Learned estimates of DFT results for real and hypothetical materials (not simulated directly).

With ML-r2SCAN + SOC, we obtain for GaSbSe5Zn2 (Cmc21) a conduction band spin-splitting energy of 2.1 meV.
Calculations on Al2Cl8RbTl (R-3) with ML-r2SCAN + SOC yield a conduction band spin-splitting energy of 0.0 meV.
Calculations on LaAsO4 (I41/a) with ML-r2SCAN + SOC yield a conduction band spin-splitting energy of 0.0 meV.
Calculations on HgIn15O24 (P1) with ML-r2SCAN + SOC yield a conduction band spin-splitting energy of 0.1 meV.
With ML-r2SCAN + SOC, we obtain for Mg(IO4)2 (P21/c) a conduction band spin-splitting energy of 0.0 meV.
With ML-r2SCAN + SOC, we obtain for C14H13AgClBr5O4 (P21/m) a conduction band spin-splitting energy of 0.0 meV.
Calculations on AuBi15F32O8 (P1) with ML-r2SCAN + SOC yield a conduction band spin-splitting energy of 21.2 meV.
Calculations on CaH6IrNa (P-43m) with ML-r2SCAN + SOC yield a conduction band spin-splitting energy of 0.2 meV.
With ML-r2SCAN + SOC, we obtain for Br3FNa4 (Cmmm) a conduction band spin-splitting energy of 0.0 meV.
With ML-r2SCAN + SOC, we obtain for B9BrH11N2O3 (P-1) a conduction band spin-splitting energy of 0.0 meV.
With ML-r2SCAN + SOC, we obtain for As2Ca2Zn (Ibam) a conduction band spin-splitting energy of 0.0 meV.
Calculations on BiCuSe3Sn (P21/m) with ML-r2SCAN + SOC yield a conduction band spin-splitting energy of 0.0 meV.
With ML-r2SCAN + SOC, we obtain for C10H2Tl4O8 (P21/c) a conduction band spin-splitting energy of 0.0 meV.
With ML-r2SCAN + SOC, we obtain for ORa4Te3 (Cmmm) a conduction band spin-splitting energy of 0.0 meV.
Calculations on RbLi2YSb2 (P-3m1) with ML-r2SCAN + SOC yield a conduction band spin-splitting energy of 0.0 meV.
Calculations on Hf2Ni2O7Sr (Pba2) with ML-r2SCAN + SOC yield a conduction band spin-splitting energy of 0.7 meV.
Calculations on Sn(IO3)4 (P4/n) with ML-r2SCAN + SOC yield a conduction band spin-splitting energy of 0.0 meV.
Calculations on Rb6YHg9Br24Cl3 (Pmc21) with ML-r2SCAN + SOC yield a conduction band spin-splitting energy of 0.0 meV.
Calculations on GeI4Sn4 (C2/m) with ML-r2SCAN + SOC yield a conduction band spin-splitting energy of 0.0 meV.
With ML-r2SCAN + SOC, we obtain for Ca2HgMgO16S4 (C2/m) a conduction band spin-splitting energy of 0.0 meV.
With ML-r2SCAN + SOC, we obtain for CaCuLaSSe2 (C2/c) a conduction band spin-splitting energy of 0.0 meV.
With ML-r2SCAN + SOC, we obtain for Br4Eu3I8Sr3 (P3) a conduction band spin-splitting energy of 0.0 meV.
Calculations on Cl6Rb2TlY (P21/c) with ML-r2SCAN + SOC yield a conduction band spin-splitting energy of 0.0 meV.
With ML-r2SCAN + SOC, we obtain for AgF6HfRb (P-31c) a conduction band spin-splitting energy of 0.0 meV.